Neural-network predictions for real and hypothetical materials (not simulated directly)

Crystal  Symmetry  Functional  Remark  Predicted minimum direct energy gap [eV]
C10H8N2O2S2Si  P-1  ML-r2SCAN+rVV10  -  2.59
Na2TbGd2VTe2O12  P-1  ML-HSE  4f levels left out  4.07
Rb2SCl4  I4/mmm  ML-r2SCAN+rVV10  -  2.63
MgCd6Bi4O13  P-1  ML-r²SCAN  -  2.68
CaTh2P2Se2  I-4  ML-r2SCAN+rVV10  -  1.34
Be3AgHg2As2PO12  I-4  ML-r²SCAN  -  1.83
Ba3TiO5  P21  ML-HSE  -  4.72
YTaNi2Sn2  Pmn21  ML-HSE  -  0.73
Li2YF5  C2/c  ML-HSE  -  9.52
CsV3O7  Pmn21  ML-r2SCAN+U  -  1.28
RbTiOF3  Pnma  ML-r2SCAN+U  -  3.98
ordered WSe1.5S1.5  P21  ML-r2SCAN+rVV10  -  1.26